# Approximate values from a learned model for known or invented materials (not first-principles results)

formula	functional	valence offset (film less substrate) [eV]
CaO2H2(0001) [P-3m1] on a SnS2(0001) [P-3m1] substrate	ML-r2SCAN+rVV10 with HSE06 band edges	1.1
Cmcm InI(010) on P-3m1 SnSe2(0001)	ML-r2SCAN+rVV10 with HSE06 band edges	1.1
Fm-3m RbBr(100) on Pa-3 PtAs2(100)	ML-r2SCAN+rVV10 with HSE06 band edges	-1.8
Fdd2 Ba3P4(010) on Fm-3m ZnO(100), fit 2	ML-r2SCAN+rVV10 with HSE06 band edges	2.0
SrO(100) [Fm-3m] on a CdZnTe2(100) [P-4m2] [zincblende (110)] substrate	ML-r2SCAN+rVV10 with HSE06 band edges	-1.3
I4/mmm La2O2Te(101) on Fd-3m Ge(111)	ML-r2SCAN+rVV10 with HSE06 band edges	-0.3
C2/m Ga4GeO8(20-1) on P41212 TeO2(110)	ML-r2SCAN+rVV10 with HSE06 band edges	-3.1
CaIn2P2(0001) [P63/mmc] on a SrSe(100) [Fm-3m] substrate	ML-r2SCAN+rVV10 with HSE06 band edges	2.0
CsAu(110) [Pm-3m] on a SrCuAs(10-10) [P63/mmc] substrate	ML-r2SCAN+rVV10 with HSE06 band edges	-1.2
RuSb2(101) [Pnnm] on a MoTe2(0001) [P63/mmc] substrate, lattice match 2	ML-r2SCAN+rVV10 with HSE06 band edges	0.6
PbS(110) [Fm-3m] on a SnTe(110) [Fm-3m] substrate	ML-r2SCAN+rVV10 with HSE06 band edges	-0.8
ScAuSn(100) [F-43m] on a Cu2ZnSnS4(100) [I-4] substrate	ML-r2SCAN+rVV10 with HSE06 band edges	1.0